Surrogate-model predictions

Formula, Method, Remark, Result
CrB4(001)/Cr2AlC(0001) interface, surrogate r2SCAN+rVV10, -, work per unit area to separate the interface into two free surfaces 5.39 J m-2
TiAl(001)/Zr5Te6(10-11) interface, surrogate r2SCAN+rVV10, -, work per unit area to separate the interface into two free surfaces 2.23 J m-2
PrB6(111)/Sn(101) interface, surrogate r2SCAN+rVV10, -, work per unit area to separate the interface into two free surfaces 1.01 J m-2
TiSi2(021) (Cmcm)/rhombohedral LaAlO3(10-14) interface, surrogate r2SCAN+rVV10, this method failed a lab check: work of separation, work per unit area to separate the interface into two free surfaces 1.38 J m-2
CaH2(100)/HgCdTe2(100) [zincblende (110)] interface, surrogate r2SCAN+rVV10, -, work per unit area to separate the interface into two free surfaces 0.65 J m-2
P4/mbm Mo3B2(110) on I41/amd Sn(101), surrogate r2SCAN+rVV10, -, work per unit area to separate the interface into two free surfaces 3.2 J m-2
Ta5Si3(101)/Ta5Ge3(101) interface, surrogate r2SCAN+rVV10, -, work per unit area to separate the interface into two free surfaces 5.11 J m-2
R-3m Ca2Pt3O8(0001) on Pn-3m Cu2O(111), surrogate r2SCAN+rVV10, -, work per unit area to separate the interface into two free surfaces 0.86 J m-2
Tl2O(0001)/SnF3(111) interface, surrogate r2SCAN+rVV10, -, work per unit area to separate the interface into two free surfaces 0.27 J m-2
Pm-3m ThRh3(110) on P63/mmc MnSb(10-10), surrogate r2SCAN+rVV10, -, work per unit area to separate the interface into two free surfaces 3.5 J m-2
Ga2AsP(001) [zincblende (100)]/GaAs(110) interface, surrogate r2SCAN+rVV10, -, work per unit area to separate the interface into two free surfaces 0.93 J m-2
ThN(100)/CdSnP2(100) interface, surrogate r2SCAN+rVV10, this method failed a lab check: work of separation, work per unit area to separate the interface into two free surfaces 1.42 J m-2
Pm-3m FeNi3(100) on Pbcn W2C(111), surrogate r2SCAN+rVV10, -, work per unit area to separate the interface into two free surfaces 4.6 J m-2
Y(0001) on Ta-ended Ta2AlC(0001) (211 MAX structure), surrogate r2SCAN+rVV10, "this method has passed no lab check, and failed one on pairs that react", reversible work per unit area to separate the interface into two free surfaces 3.42 J m-2
Nd2S3(101)/Sm2O2Te(103) interface, surrogate r2SCAN+rVV10, -, work per unit area to separate the interface into two free surfaces 0.84 J m-2
Pm-3m Cu3Au(111) on C2/c ZnSiO3(100), surrogate r2SCAN+rVV10, this method failed a lab check: work of separation, work per unit area to separate the interface into two free surfaces 1.19 J m-2
AuZn(110)/SrS(100) interface, surrogate r2SCAN+rVV10, this method failed a lab check: work of separation, work per unit area to separate the interface into two free surfaces 0.75 J m-2
Fm-3m Co2MnGa(110) on Fm-3m Rb2O(110), surrogate r2SCAN+rVV10, this method failed a lab check: work of separation, work per unit area to separate the interface into two free surfaces 1.37 J m-2
TiN(100)/OsP2(010) interface, surrogate r2SCAN+rVV10, this method failed a lab check: work of separation, work per unit area to separate the interface into two free surfaces 1.67 J m-2
Pm-3n W(100) on I4/mcm Ni2B(110), surrogate r2SCAN+rVV10, -, work per unit area to separate the interface into two free surfaces 5.53 J m-2
Ca(111) on TiSi(110) (FeB structure), surrogate r2SCAN+rVV10, "this method has passed no lab check, and failed one on pairs that react", reversible work per unit area to separate the interface into two free surfaces 1.85 J m-2
PdCoO2(01-12)/TaO2(100) interface, surrogate r2SCAN+rVV10, -, work per unit area to separate the interface into two free surfaces 1.29 J m-2
SrNbO3(010)/Pd4S(001) interface, surrogate r2SCAN+rVV10, -, work per unit area to separate the interface into two free surfaces 2.43 J m-2
Pm-3m ScAl3(110) on I4/mcm Cr5B3(001), surrogate r2SCAN+rVV10, -, work per unit area to separate the interface into two free surfaces 4.13 J m-2
Pm-3m BaZrO3(100) on Pnma CuSbS2(001), surrogate r2SCAN+rVV10, -, work per unit area to separate the interface into two free surfaces 0.72 J m-2
Fm-3m LaH2(111) on Pm-3m TiIr3(111), surrogate r2SCAN+rVV10, -, work per unit area to separate the interface into two free surfaces 2.94 J m-2
TaIr3(100)/CaWO4(001) interface, surrogate r2SCAN+rVV10, this method failed a lab check: work of separation, work per unit area to separate the interface into two free surfaces 2.38 J m-2
TiGa3(112)/LaTe(100) interface, surrogate r2SCAN+rVV10, -, work per unit area to separate the interface into two free surfaces 1.34 J m-2
Fm-3m Ag(111) on I4/mmm Ca4Bi2O(001), surrogate r2SCAN+rVV10, this method failed a lab check: work of separation, work per unit area to separate the interface into two free surfaces 0.98 J m-2
LaRu2(110)/YIr2(100) interface, surrogate r2SCAN+rVV10, -, work per unit area to separate the interface into two free surfaces 3.63 J m-2
MoN(10-11)/TaRu(111) interface, surrogate r2SCAN+rVV10, -, work per unit area to separate the interface into two free surfaces 4.05 J m-2
Ce(001) coating on polar orthorhombic hafnia-type HfO2(110), surrogate r2SCAN+rVV10, this method failed a lab check: a work of adhesion's change between two substrates, reversible work per unit area to separate the interface into two free surfaces 1.97 J m-2